At the ML-DFT-PBEsol level, Ag4NiPa (F-43m, No. 216) shows a ΔHf of 0.07 eV per atom.

At the ML-HSE06 + spin-orbit coupling level, the junction between AlAs and In0.125Ga0.875P0.75Sb0.25 grown on Hg0.6875Zn0.3125Se(001) (remark: this method failed a lab check) shows a valence-band edge of AlAs above that of In0.125Ga0.875P0.75Sb0.25 of -0.58 eV.

According to ML-DFT-HSE06, Be on B's site in BAsO4 (P3121) (remark: further charges may be stable) has an acceptor ionization energy (0/-1) of 1.12 eV.

At the ML-RPBE level, AlGa3Ti6(001) surface (P2_1/m, No. 11) shows an energy of adsorption of OH (GGA-RPBE) of -1.69 eV.

According to ML-DFT-r2SCAN, a neutral Mn monovacancy in Al13Mn2 (P-1, No. 2) (Mn-rich limit) has a formation enthalpy of 1.72 eV.

At the ML-r²SCAN+rVV10 level, C14H10F3BrO4 (C2, No. 5) shows an average electron effective mass of 7.8 m_e.

At the ML-DFT-HSE06 level, GaZnAsTe (Pmm2, No. 25) shows a ΔHf of -0.47 eV per atom.

At the ML-r²SCAN+rVV10 with HSE06 band edges level, the Tl(0001)/SrMoO4(112) interface shows an electron injection barrier of 0.81 eV.

According to ML-r²SCAN+U+rVV10, Mg(OH)F (magnesium hydroxide fluoride) (R3m, No. 160) has an effective mass of holes of 3.4 m_e.

At the ML-r²SCAN+rVV10 level, Ti(0001) on ZrO2(100) (polar orthorhombic hafnia structure) (remark: this method failed a lab check) shows a work of separation of 3.20 J/m2.

At the ML-r²SCAN+rVV10 level, MgN4 (I4_1/amd, No. 141) shows a ΔHf of -0.08 eV per atom.

According to ML-DFT-r2SCAN, Ru4Ir3CuFeCa5(101) surface (Pnma, No. 62) has an electron work function of 2.70 eV.

According to ML-r²SCAN+rVV10, the Fm-3m PbTe(100)/F-43m GaP(110) interface (remark: this method failed a lab check) has a work of separation of 0.42 J/m2.

According to ML-r²SCAN+rVV10, Zn4TeSeS2 (P21/c) has a κL (avg., isotopically pure, 300 K, r2SCAN-BTE) of 9.6 W/(m K).

At the ML-HSE06 + spin-orbit coupling level, the junction between In0.3125Ga0.6875As and AlAs grown on Si0.21875Ge0.78125(001) (remark: this method failed a lab check) shows a valence-band edge of In0.3125Ga0.6875As above that of AlAs of 0.71 eV.

At the ML-HSE06+D3 level, Rb4DyTi2TlB2O12 (P-1) (remark: 4f levels left out) shows a predicted band gap of 3.80 eV.